formula & symmetry & case & functional & remark & result \\
\hline
La2CuEuAs2O2 & P-4m2 & - & ML-r²SCAN & - & shear modulus 40 GPa \\
ZnS2O7 & #13 & - & ML-r2SCAN+U & without LO-TO splitting & top optical phonon 1358 cm⁻¹ \\
Os2Fe2Zr & #127 & neutral Os vacancy, Os-rich & ML-r²SCAN & - & defect formation energy 1.4 eV \\
LiAc2HS3 & Immm & (015) surface & an ML model of the study of adsorption in HSE06+D4 (starting from r2SCAN's structures) & - & adsorption energy of F by HSE06+D4 -0.6 eV \\
bilayer FrF(H2O)2 & - & - & ML-r2SCAN+rVV10 & this method failed a lab check & work of separation 0.54 J/m² \\
crystalline Hf3NbC4 on amorphous HfO2 with 7 O/nm² between them & - & - & ML-r²SCAN & a learned potential made the glass; this method failed a lab check & effective work function 3.7 eV \\
Tl4ThS4 & #12 & - & ML-r2SCAN+rVV10 & - & predicted band gap 1.8 eV \\
Mg2CdZnS4 & I-42m & Li on Mg's site & ML-r2SCAN with HSE06 band edges & further charges may be stable & transition level above valence band (0/-1) 0.9 eV \\
SrAuGa4 & #12 & - & ML-r²SCAN & - & bulk modulus 62 GPa \\
GaAlAs2 (11-20) surface & #160 & - & ML-r2SCAN+rVV10 & - & surface energy 0.9 J/m² \\
Ag host with Li solute at T = 600 K & - & - & ML-r²SCAN & - & free energy of segregation to grain boundaries -0.1 eV \\
BaGe4O9 & #150 & Ba_i diffusion, ion charge: 2, path: the easiest & ML-r2SCAN on a learned potential's paths & - & migration barrier 1.0 eV \\
ZrSiTe/ML BiOBr junction & - & - & ML-r2SCAN+rVV10 with HSE06 band edges & this method failed a lab check & electron barrier 0.0 eV \\
NdCuAl & P-62m & Nd migration by the vacancy mechanism, path: the easiest & ML-r2SCAN on a learned potential's paths & - & migration barrier 1.1 eV \\
a-As29Se49S22 (at.%) & - & - & an ML model of a learned potential & - & density 3.8 g/cm³ \\
Im-3m V(100) on I-42d AgAlSe2(110), fit 2 & - & - & ML-r2SCAN+rVV10 & this method failed a lab check & work of separation 2.3 J/m² \\